Surrogate-model predictions

According to surrogate r²SCAN+rVV10, Li₃Sb(111)/SnO₂(100) has an interface separation energy of 1.31 J/m².
At the surrogate r²SCAN+rVV10 level, P42/nmc ZrO2(101) on P-3m1 Pr2O2Se(0001) shows an interface separation energy of 1.55 J/m².
According to surrogate r²SCAN+rVV10, Pm-3m ZrRh3(110) on Aem2 Bi2TeO5(100) (remark: this method failed a lab check: work of separation) has an interface separation energy of 1.72 J/m².
At the surrogate r²SCAN+rVV10 level, Y₅Ge₃(101̄0)/TaB₂(101̄1) shows an interface separation energy of 3.02 J/m².
At the surrogate r²SCAN+rVV10 level, P6222 TaGe2(0001) on P21/c As2Se3(010) (remark: this method failed a lab check: work of separation) shows an interface separation energy of 0.97 J/m².
According to surrogate r²SCAN+rVV10, P-421c Pd4Se(100) on Fm-3m SrO(100) (remark: this method failed a lab check: work of separation) has an interface separation energy of 1.29 J/m².
According to surrogate r²SCAN+rVV10, orthorhombic BaTiO₃(010)/LaScO₃(001) has an interface separation energy of 2.79 J/m².
According to surrogate r²SCAN+rVV10, the CoAl(110)–K-terminated KMgF₃(001) interface (remark: this method failed a lab check: a work of adhesion's change between two substrates) has a work of interfacial separation per unit area of 0.3 J/m².
At the surrogate r²SCAN+rVV10 level, NaTmS₂(0001)/TlF₃(101) shows an interface separation energy of 1.4 J/m².
At the surrogate r²SCAN+rVV10 level, Fm-3m Ag(100) on P4/mcc NbTe4(110) shows an interface separation energy of 0.88 J/m².
At the surrogate r²SCAN+rVV10 level, MnAl(001)/Cu₃NbSe₄(100) (remark: this method failed a lab check: work of separation) shows an interface separation energy of 1.51 J/m².
According to surrogate r²SCAN+rVV10, PtCoO₂(011̄2)/HoTl(110) has an interface separation energy of 3.14 J/m².
At the surrogate r²SCAN+rVV10 level, P213 PdGa(110) on Fd-3m C(110) (remark: this method failed a lab check: work of separation) shows an interface separation energy of 3 J/m².
At the surrogate r²SCAN+rVV10 level, the Ir(111)–Ga-terminated Ti₂GaC(0001) interface (remark: this method has passed no lab check, and failed one on pairs that react) shows a work of interfacial separation per unit area of 4.38 J/m².
According to surrogate r²SCAN+rVV10, CuAu(101) on Sc-ended ScB2(0001) (aluminium diboride structure) (remark: this method has passed no lab check, and failed one on pairs that react) has a work of interfacial separation per unit area of 3.44 J/m².
According to surrogate r²SCAN+rVV10, VNi₃(101)/YNbO₄(010) (remark: this method failed a lab check: work of separation) has an interface separation energy of 1.81 J/m².
At the surrogate r²SCAN+rVV10 level, Cmcm SrSn(010) on F-43m CdTe(110) (remark: this method failed a lab check: work of separation) shows an interface separation energy of 0.67 J/m².
At the surrogate r²SCAN+rVV10 level, Ta₂GaC(0001)/Rb₂SnCl₆(111) (remark: this method failed a lab check: work of separation) shows an interface separation energy of 1.74 J/m².
At the surrogate r²SCAN+rVV10 level, P-3m1 SrMg2N2(0001) on P63mc InN(0001)B shows an interface separation energy of 2.26 J/m².
According to surrogate r²SCAN+rVV10, Fe(110)/V₂B₃(010) has an interface separation energy of 4.96 J/m².
At the surrogate r²SCAN+rVV10 level, Bi(0001)/Ni₂B(101) shows an interface separation energy of 1.53 J/m².
At the surrogate r²SCAN+rVV10 level, Ta(110)/FeNi₃(100) shows an interface separation energy of 5.35 J/m².
At the surrogate r²SCAN+rVV10 level, the Pt₃Sn(111)–Ta-terminated tungsten carbide-type TaN(101̄2) interface (remark: this method has passed no lab check, and failed one on pairs that react) shows a work of interfacial separation per unit area of 4.46 J/m².
According to surrogate r²SCAN+rVV10, Ni₃S₂(101̄1)/FePt(001) has an interface separation energy of 3.5 J/m².